ML estimates for known or invented materials (not calculations)

compound & space group & case & theory & remark & result \\
\hline
BiNbO$_8$Te$_2$ & #5 & - & ML-HSE06, on the structure from r²SCAN+rVV10 & - & HSE06 electronic dielectric constant 4.85 \\
AgCaScO$_3$ & #12 & - & ML-r²SCAN and HSE06 & - & high-frequency dielectric constant ε$_∞$ 4.38 \\
Mg3Ga2P4 & C2/c & P vacancy & ML-DD-RSH-CAM & further charges may be stable & (-/0) level relative to the valence band maximum 1.03 eV \\
Zn2Cd3TeS4 & I-4m2 & - & ML-r²SCAN & - & r2SCAN-BTE orientationally averaged lattice thermal conductivity at 300 K in the isotopically pure limit 4.6 W m-1 K-1 \\
P63/mcm Hf5Al3N(10-10) on P21/c LaVO4(011) & - & - & ML-r²SCAN+rVV10 & this method failed a lab check & work of separation 1.59 J m⁻² \\
ZnMnBr4 & I-4 & - & ML-r²SCAN & - & compression modulus 9.1 GPa \\
SiO$_2$/HfO$_2$ (amorphous, oxide dipole layer with Ce/W = 50/50, Ce + W dose: 10.9×10¹⁴ atoms/cm²) & - & - & ML-r²SCAN & a learned potential made the glass; this method failed a lab check; the HfO2 is largely crystalline & threshold-voltage change (ΔV$_{TH}$) -0.474 V \\
Ge$_{46}$As$_{45}$S$_9$ glass & - & - & ML-r²SCAN+rVV10 & a learned potential made the glass & Young's modulus E 51.7 GPa \\
VTi$_5$C$_6$ & #12 & Ti and V on each other's sites, charge: 0 & ML-r²SCAN & - & site-exchange energy for two neighboring atoms -0.01 eV \\
Sc$_4$AsS$_3$ & #139 & - & ML-r²SCAN & - & compression modulus 101 GPa \\
amorphous Ta42Ge14Te44 & - & - & ML-r²SCAN+rVV10 & a learned potential made the glass & volumetric mass density 9.20 g/cc \\
crystalline Sc$_3$MoN$_4$/a-HfO$_2$ gate stack & - & - & ML-r²SCAN & a learned potential made the glass; this method failed a lab check & effective work function (EWF) 3.65 eV \\